However they are worded, all statements below give machine-learned estimates of the named method's results, not calculations or measurements. Some random noise has been added.

The ML-r2SCAN functional places the segregation energy (energy change on moving the dopant from inside the semiconductor to its most stable interface site) for the Mo interstitial at the interface of Si3Ge(001) with an overlayer of amorphous Al0.5Ca0.5O0.91N0.23 (remark: an idealized interface; a learned potential made the glass) at -0.12 eV.
The segregation energy that ML-r2SCAN assigns to interstitial Au at the buried interface of Cr3Ge-covered SiGe(001) (remark: an idealized interface) is about -3.3 eV.
Based on ML-r2SCAN+rVV10, the relaxed film-substrate work of separation for Cd(0001)/B-ended aluminium diboride-type ZrB2(0001) with 13.5 Cr atoms per square nanometre between film and substrate (remark: this method has passed no lab check, and failed one on pairs that react) is estimated at 3.3 J/m².
Property: best-site segregation energy; system: Mo at an interstitial site at the junction of Pt3Si (cementite type) and SiGe(001) (remark: an idealized interface); ML-r2SCAN value: -2.4 eV.
Our ML-HSE06 estimate of the binding energy of the added interstitial for the defect in germanium made by adding F at an interstitial site to a cluster of two N substituted next to a vacancy (remark: all defects neutral) is about 2.1 eV.
The ML-HSE06 data give the interstitial binding energy (relative to the existing neutral cluster and a distant neutral interstitial, positive if bound) for Si (Fd-3m) containing interstitial C attached to the dopant-decorated vacancy B3V as about 3.73 eV.
For a dopant-vacancy complex of composition C4V in Ge (Fd-3m) (remark: all defects neutral), ML-HSE06 gives the total cluster binding energy as 0.9 eV.
The table lists the ML-HSE06 total cluster binding energy for the Bi2As2V complex in germanium (remark: all defects neutral) as about 6.4 eV.
The entry for Pd occupying one Ge site and interstitial Sc in adjacent positions in the SiGe (F-43m) lattice records the ML-HSE06 defect binding energy (pair and separate parts all uncharged, positive means bound) as 1.93 eV.
